Crystal	Symmetry	Method	Remark	Result
amorphous Si17.9Al14.6Sr4.9O62.6	-	ML-DFT (r2SCAN)	a learned potential made the glass	predicted gap with tail states 4.4 eV
crystalline Cr3Ir deposited on ZrO2	-	ML-DFT (r2SCAN)	a learned potential made the glass	unrelaxed work of separation 3.2 J/m²
amorphous Zr51Na35As8Ge6 oxide	-	ML-r2SCAN+rVV10	a learned potential made the glass	formation energy -3.0 eV/atom
trigonal Ti5Ge8B8Pd5Au6	P-3m1	ML-DFT (r2SCAN)	-	bulk modulus 148 GPa